Machine-learning estimates, not calculations

| Crystal | Method | Remark | Work of separation per unit area [J/m^2] |
|---|---|---|---|
| tetragonal TiH2 (112)/orthorhombic Hf3AlN (001) | estimated r2SCAN+rVV10 | - | 2.97 |
| tetragonal MnIr (112)/α-B6O (01-12) | estimated r2SCAN+rVV10 | this method failed a lab check: work of separation | 3.25 |
| Fm-3m Co2FeAl(111) on R-3m RbDyO2(0001) | estimated r2SCAN+rVV10 | this method failed a lab check: work of separation | 0.41 |
| Fm-3m Fe3Si(100) on I-42d ZnGeAs2(100) | estimated r2SCAN+rVV10 | this method failed a lab check: work of separation | 2.83 |
| marcasite-type CuSe2 (101)/orthorhombic PtGeSe (010) | estimated r2SCAN+rVV10 | this method failed a lab check: work of separation | 0.67 |
| rock-salt TbTe (100)/bcc Na (110) | estimated r2SCAN+rVV10 | - | 0.52 |
| Pm-3m LaSn3(110) on Pm-3m ZrRu(110) | estimated r2SCAN+rVV10 | - | 3 |
| cubic SrPd2 (100)/TiO2 (112) (I41/amd) | estimated r2SCAN+rVV10 | this method failed a lab check: work of separation | 1.46 |